Estimated by a model fitted to DFT

Q: What does ML-HSE give for the Ge_Ga-Re_Ga associate in gallium nitride?
A: The binding energy (positive if they attract) (Ge_Ga(+1) + Re_Ga(0) → Ge_Ga–Re_Ga(+1)) is 0.04 eV.

Q: What does estimated HSE give for the Sc_Si-Y_Si associate in 4H-silicon carbide in P6₃mc?
A: The binding energy (positive if they attract) (Sc_Si(0) + Y_Si(0) → Sc_Si–Y_Si(0)) is 0.22 eV.

Task: estimate the ML-HSE result for the Clᵢ-Feᵢ associate in aluminum nitride.
Answer: binding energy (positive if they attract) (between neutral defects) 1.38 eV

Q: What does ML-HSE give for B on Mg's site next to interstitial Cl in MgO in Fm-3m?
A: The binding energy (positive if they attract) (B_Mg(+1) + Cl_i(-1) → B_Mg–Cl_i(0)) is 2.69 eV.

Q: What does surrogate HSE give for Si on O's site next to interstitial H in InGaZnO4 in P2/m (an ordered alloy)?
A: The binding energy (positive if they attract) (Si_O(+6) + H_i(+1) → Si_O–H_i(+7)) is -1.42 eV.

Q: What does ML-predicted HSE give for the C_O-Nᵢ associate in baddeleyite (zirconia)?
A: The binding energy (positive if they attract) (between neutral defects) is 3.23 eV.

Task: estimate the ML-predicted HSE result for the As_C-Au_C associate in cubic diamond (carbon).
Answer: binding energy (positive if they attract) (As_C(+1) + Au_C(0) → As_C–Au_C(+1)) 1.37 eV

Q: What does surrogate HSE give for the Li_Hf-W_Hf associate in monoclinic hafnium oxide?
A: The binding energy (positive if they attract) (Li_Hf(-3) + W_Hf(+1) → Li_Hf–W_Hf(-2)) is 0.99 eV.

Q: What does ML-HSE give for the complex formed by a substitutional zinc impurity at the yttrium site and vanadium in an interstitial position in cubic yttrium oxide in Ia3̄?
A: The binding energy (positive if they attract) (between neutral defects) is 4.76 eV.

Q: What does ML-HSE give for O on Ge's site next to Sb on Ge's site in diamond-cubic Ge in Fd-3m?
A: The binding energy (positive if they attract) (O_Ge(-2) + Sb_Ge(+1) → O_Ge–Sb_Ge(-1)) is 1.35 eV.

Q: What does ML-estimated HSE give for the Mg_Si-V_O associate in zircon-type hafnium silicate?
A: The binding energy (positive if they attract) (Mg_Si(0) + v_O(+2) → Mg_Si–v_O(+2)) is 1.96 eV.

Task: estimate the ML-HSE result for the Na_Ge-Te_O associate in rutile germanium dioxide.
Answer: binding energy (positive if they attract) (Na_Ge(0) + Te_O(+2) → Na_Ge–Te_O(+2)) 5 eV

Task: estimate the ML-predicted HSE result for the Ag_Si-Liᵢ associate in silicon.
Answer: binding energy (positive if they attract) (between neutral defects) 1.2 eV

Q: What does surrogate HSE give for Ba on Mo's site next to interstitial H in 2H-MoS2 in P63/mmc?
A: The binding energy (positive if they attract) (between neutral defects) is 1.7 eV.

Task: estimate the ML-HSE result for the Sc_Si-V_Si associate in beta-silicon nitride.
Answer: binding energy (positive if they attract) (Sc_Si(+1) + v_Si(0) → Sc_Si–v_Si(+1)) 2.32 eV

Task: estimate the surrogate HSE result for the O_Ga-Cᵢ associate in monoclinic gallium oxide.
Answer: binding energy (positive if they attract) (between neutral defects) 4.32 eV